La2Pd4PtGa3 (space group P-4m2) / ML-DFT-r2SCAN / interband contribution to ε2 at 0.75 eV: 52
WPdP2 (space group P63/mmc) / ML-DFT-r2SCAN / interband contribution to ε2 at 0.75 eV: 22.8
RbCaSi3Rh (space group I4mm) / ML-DFT-r2SCAN / interband contribution to ε2 at 0.75 eV: 32.0
Zr2Ge3Si4 (space group Cmce) / ML-DFT-r2SCAN / interband contribution to ε2 at 0.75 eV: 43.7
Hf5Cu2AgIr2 (space group Pnnm) / ML-DFT-r2SCAN / interband contribution to ε2 at 0.75 eV: 49.8
Ta3VW2 (space group P4/mmm) / ML-DFT-r2SCAN / interband contribution to ε2 at 0.75 eV: 54
Zr8MnCu3Ni6Pd3 (space group Pmmm) / ML-DFT-r2SCAN / interband contribution to ε2 at 0.75 eV: 49.7
Cu13Au2 (space group P-1) / ML-DFT-r2SCAN / interband contribution to ε2 at 0.75 eV: 14.9
La3AlGe (space group Amm2) / ML-DFT-r2SCAN / interband contribution to ε2 at 0.75 eV: 39.6
Ta2MoPd (space group P4/mmm) / ML-DFT-r2SCAN / interband contribution to ε2 at 0.75 eV: 34.9
Y4OAl12 (space group Im-3m) / ML-DFT-r2SCAN / interband contribution to ε2 at 0.75 eV: 58
BaGe6Sn6 (space group Immm) / ML-DFT-r2SCAN / interband contribution to ε2 at 0.75 eV: 46.0
SrTh3Al6As2RuRh (space group Imm2) / ML-DFT-r2SCAN / interband contribution to ε2 at 0.75 eV: 29.2
Sc4In3 (space group R-3) / ML-DFT-r2SCAN / interband contribution to ε2 at 0.75 eV: 38.5
CoO3Ga2 (space group P4/mmm) / ML-DFT-r2SCAN / interband contribution to ε2 at 0.75 eV: 4.47
LaHo2O4Te (space group P4/mmm) / ML-DFT-r2SCAN / interband contribution to ε2 at 0.75 eV: 1.27